Estimates, from a fitted model

Moreover, NaPSe2 has an ML-estimated direct gap of 2.1 eV.